{"compound": "CeB", "space_group": "Cmcm", "method": "ML-r²SCAN", "bulk elastic modulus [GPa]": 55}
{"compound": "SrAg3O4 (strontium silver oxide)", "space_group": "#146", "method": "ML-r²SCAN", "bulk elastic modulus [GPa]": 93}
{"compound": "Sr14Al3Zn4Pt21", "space_group": "P63/mmc", "method": "ML-r²SCAN", "bulk elastic modulus [GPa]": 91}
{"compound": "MgBeH4 (magnesium beryllium hydride)", "space_group": "#62", "method": "ML-r²SCAN", "bulk elastic modulus [GPa]": 36.5}
{"compound": "Fe3Hf4Si (iron hafnium silicide)", "space_group": "#166", "method": "ML-r²SCAN", "bulk elastic modulus [GPa]": 147}
{"compound": "Ge3Ni4Ga4", "space_group": "#6", "method": "ML-r²SCAN", "bulk elastic modulus [GPa]": 125}
{"compound": "Zr3TaTc4C4 (zirconium tantalum technetium carbide)", "space_group": "#28", "method": "ML-GGA-PBEsol", "bulk elastic modulus [GPa]": 264}
{"compound": "MoPtP (molybdenum platinum phosphide)", "space_group": "#62", "method": "ML-r²SCAN", "bulk elastic modulus [GPa]": 236}
{"compound": "SrPtCuGe2 (strontium platinum copper germanide)", "space_group": "#44", "method": "ML-r²SCAN", "bulk elastic modulus [GPa]": 91}
{"compound": "V-Pd-Pt compound V2Pd6Pt", "space_group": "#12", "method": "ML-r²SCAN", "bulk elastic modulus [GPa]": 188}
{"compound": "Y3RbSb2Te2O16", "space_group": "#13", "method": "ML-r²SCAN", "bulk elastic modulus [GPa]": 103}
{"compound": "Nb-Ga compound Nb7Ga", "space_group": "#229", "method": "ML-r²SCAN", "bulk elastic modulus [GPa]": 174}